Surrogate-model predictions

With ML-predicted r2SCAN+rVV10, we obtain for I4/m Hf5Te4(110) on Fm-3m Cu(111) an interfacial work of separation of 1.68 J/m2.
With ML-predicted r2SCAN+rVV10, we obtain for a Mo$_3$Ga(111) (Pm-3n)/Tm(10-11) (P6$_3$/mmc) junction an interfacial work of separation of 3.69 J/m2.
Calculations on a ScPt(111) (Pm-3m)/InSe(0001) (P-6m2) junction with ML-predicted r2SCAN+rVV10 (remark: this method failed a lab check: work of separation) yield an interfacial work of separation of 0.94 J/m2.
Calculations on a NaH(100) (Fm-3m)/ZnGeP$_2$(100) (I-42d) junction with ML-predicted r2SCAN+rVV10 yield an interfacial work of separation of 0.32 J/m2.